Output of a DFT surrogate (not calculations).

ML-r2SCAN with HSE06 band edges run on BeCu contact on InP(001) (remark: this method failed a lab check) finished: electron Schottky barrier = 0.33 eV
ML-r2SCAN with HSE06 band edges run on CuAl2 contact on c-BN(110) (remark: this method failed a lab check) finished: electron Schottky barrier = 2.60 eV
ML-r2SCAN with HSE06 band edges run on YRh5 contact on c-BN(001) (remark: this method failed a lab check) finished: electron Schottky barrier = 3.83 eV
ML-r2SCAN with HSE06 band edges run on Mo3Ge contact on 4H-SiC(0001) (remark: this method failed a lab check) finished: electron Schottky barrier = 1.12 eV